Neural-network predictions (not calculations):

crystal & space group & theory & static dielectric constant κ \\
\hline
CsKLiBiO3 & P21/m, monoclinic & ML-r2SCAN & 8.6 \\
BiMnSiO5 & C2/c, monoclinic & ML-r2SCAN+U and HSE06 & 26.5 \\
PbZnO3 & R-3 & ML-r2SCANh & 17.4 \\
AgLi2SnO4 & Imma, orthorhombic & ML-r2SCAN & 17.7 \\
tin(II) tungstate & P2/c, monoclinic & ML-r2SCAN, with HSE06's ε∞ & 31.0 \\
MnAs4O7 & P2/m, monoclinic & ML-r2SCAN+U and HSE06 & 7.0 \\
lead cobalt tungstate & P21/c, monoclinic & ML-r2SCAN+U and HSE06 & 63.0 \\
CaZnMgF6 & P42nm, tetragonal & ML-r2SCAN+U and HSE06 & 6.6 \\
LaBi2O4Cl & P4/mmm, tetragonal & ML-r2SCAN & 33.2 \\
Tb(SeO3)Cl & Pnma, orthorhombic & ML-r2SCAN & 8.2 \\
Cd3Te2S & Imm2, orthorhombic & ML-r2SCAN+rVV10 & 10.4 \\
TlCOF3 & P21/c & ML-r2SCAN & 10.2 \\
Ba3BAs3O12 & Ibca, orthorhombic & ML-PBE0 & 10.4 \\
La2RhRuO8 & P-1, triclinic & ML-r2SCANh & 24.5 \\
Ba2LaVO6 & Cmc21 & ML-r2SCAN & 13.5 \\
Mg2ZnCdS4 & P21/c & ML-r2SCAN & 7.4 \\
CaSc2TiO6 & P21/c, monoclinic & ML-HSE06 & 34.2 \\
Mg3ZnO4 & C2/m, monoclinic & ML-HSE06 & 13.0 \\
Cd3H6I4Cl8 & P21, monoclinic & ML-r2SCAN and r2SCAN+rVV10 & 6.17 \\
C6H4CuN5 & P-1 & ML-r2SCAN and r2SCAN+rVV10 & 4.47 \\
Ba3HfSe5 & Amm2, orthorhombic & ML-r2SCAN and r2SCAN+rVV10 & 18.5 \\
Rb2Sr2H6Pt3 & C2/c, monoclinic & ML-r2SCAN & 11.9 \\
GaPa3N6 & Cmc21, orthorhombic & ML-r2SCANh & 32.7 \\
Ba2LaZn2TaO8 & P4/mmm, tetragonal & ML-r2SCAN & 58.8 \\